Estimates from a network trained on simulations for materials that may not exist (not simulated directly):

* In0.875Al0.125As0.4375Sb0.5625/In0.375Al0.625Sb on AlAs0.25Sb0.75(001): ML-HSE06 + SOC (remark: this method failed a lab check) Ev(first layer) - Ev(second layer) -0.03 eV
* SiGe (Ge content 21.875%)/SiGe (Ge content 84.375%) interface, pseudomorphic on Si(001): ML-HSE06 + SOC (remark: this method failed a lab check) Ev(first layer) - Ev(second layer) -0.66 eV